| crystal | symmetry | case | theory | remark | result |
|---|---|---|---|---|---|
| ScSiSbO₆ | No. 65 | temperature: 300 | ML-DFT (r2SCAN) | - | average lattice thermal conductivity κ_L at 300 K without isotope scattering (Boltzmann transport equation, r2SCAN) 23.5 W/(m·K) |
| Hf₃ReN₆ | No. 36 | - | ML-DFT (r2SCAN) | - | compression modulus 213 GPa |
| MgTiN2 | P3m1 | N vacancy | ML-DD-RSH-CAM | further charges may be stable | donor level (+1/0) above E_v 2.04 eV |
| Cs2K3Sc5Cu5Se15 | R-3m | - | ML-r²SCAN+rVV10 | - | estimated band gap E_g 0.00 eV |
| monolayer PtTe2 on Pt(110) | - | - | ML-r²SCAN+rVV10 | - | unrelaxed separation energy per unit area 2.17 J/m2 |
| Cs2Ag2SrI6 | C2/m | - | ML-r²SCAN+rVV10 | - | effective mass (holes) 1.39 m_e |
| PbBiAl₂O₅F(130) surface | No. 83 | from the bulk band edges | ML-DFT (r2SCAN) | - | VBM depth below vacuum 6.13 eV |
| Si15Bi4N2O6 | P21 | - | ML-DFT (r2SCAN) | - | electron effective mass m* 0.47 m_e |
| Ca₂Ti₃O₈ | No. 12 | Ca monovacancy, defect formation energy minimized over growth conditions | ML-r²SCAN+rVV10 with HSE06 band edges | further charges may be stable | defect formation energy at mid-gap 2.02 eV |
| C₂₅H₂₄SbN₈O₃P | No. 1 | - | ML-r²SCAN+rVV10 | - | formation energy per atom -0.09 eV per atom |
| non-crystalline Se-As-Te (13 at.% As and 7 at.% Te, balance Se) | - | - | ML-r²SCAN+rVV10 | a learned potential made the glass | volumetric mass density 4.40 g cm⁻³ |
| IrCuZnPd | No. 216 | - | ML-DFT (r2SCAN) | - | ω_p 5.49 eV |
| junction between InₓAl₁₋ₓAs (x = 0.25) and In₀.₈₁₂₅Ga₀.₁₈₇₅As₀.₇₅P₀.₂₅ on InP(110) | - | - | ML-HSE06 with spin–orbit coupling | this method failed a lab check | hole barrier from In₀.₂₅Al₀.₇₅As into In₀.₈₁₂₅Ga₀.₁₈₇₅As₀.₇₅P₀.₂₅ -0.29 eV |
| Ba3CaMoO6 | R-3c | - | ML-DFT (r2SCAN) | - | electron effective mass m* 4.1 m_e |
| Ba₂GaGeN | No. 11 | vanadium-on-Ga substitution, defect formation energy minimized over growth conditions | ML-r²SCAN+rVV10 with HSE06 band edges | further charges may be stable | defect formation energy at mid-gap 2.95 eV |
| junction between BiScO₃ and PbHfₓSn₁₋ₓO₃ (x = 0.75) on YTlO₃(001) | - | - | an ML model of a dielectric-dependent hybrid with spin–orbit coupling | this method failed a lab check | electron barrier from BiScO₃ into PbHf₀.₇₅Sn₀.₂₅O₃ -0.20 eV |
| Au₅SnSb₂ | No. 11 | - | ML-DFT (r2SCAN) | - | ω_p 4.82 eV |
| zinc metaphosphate (ZnP₂O₆) | No. 60 | native P interstitial | ML-DD-RSH-CAM | further charges may be stable | donor level (+1/0) above E_v 6.43 eV |
| fcc silver | - | dilute Pd impurity | ML-DFT (r2SCAN) | - | enthalpy of dissolution of the solute from its elemental form -0.22 eV |
| largely disordered Zr3Ca on amorphous ZrO2 | - | - | ML-DFT (r2SCAN) | a learned potential made the glass | unrelaxed interfacial separation energy per unit area 4.46 J/m2 |
| RbGd2AlO5 | R3 | - | ML-DFT (r2SCAN) | - | mean linear CTE at 300 K 9.5 ×10⁻⁶ K⁻¹ |
| monolayer BiOCl on Ni(111) | - | - | ML-r²SCAN+rVV10 with HSE06 band edges | this method failed a lab check | n-type Schottky barrier height -0.33 eV |
| film of Pd₂Ge on O-terminated diamond(001) | - | - | ML-DFT (r2SCAN) | - | interfacial energy per unit area (γ_int) -0.64 J/m2 |
| LuCr₄Zn₈ | No. 139 | - | ML-DFT (r2SCAN) | - | compression modulus 92 GPa |
| Ac₂Pt₂O₅ | No. 84 | - | ML-hybrid DFT (HSE06) | - | high-frequency dielectric constant 5.43 |
| CaSr2O3 | Immm | - | ML-DFT (r2SCAN) | - | high-frequency dielectric constant 3.52 |
| Ni(001)/Mo₂C(110) stack | - | - | ML-r²SCAN+rVV10 | this method failed a lab check | ideal work of separation (W_sep) 4.41 J/m2 |
| Cs₄K₁₂VRh₃O₁₂ | No. 9 | - | ML-DFT (r2SCAN) | - | compression modulus 27.7 GPa |
| junction between Si₁₋ₓGeₓ (x = 0.4375) and Si₁₋ₓGeₓ (x = 0.125) on Si₀.₅Ge₀.₅(001) | - | - | ML-HSE06 with spin–orbit coupling | this method failed a lab check | hole barrier from Si₀.₅₆₂₅Ge₀.₄₃₇₅ into Si₀.₈₇₅Ge₀.₁₂₅ 0.16 eV |
| BaGe₂NbN₅ | No. 186 | C-on-N substitution, defect formation energy minimized over growth conditions | ML-r²SCAN with HSE06 band edges | further charges may be stable | defect formation energy at mid-gap 2.24 eV |
| RbTeH₃ | No. 62 | - | ML-hybrid DFT (HSE06) | - | estimated band gap E_g 3.46 eV |
| Sr₂NpO₅ | No. 15 | - | ML-DFT (r2SCAN) | - | electron effective mass m* 5.2 m_e |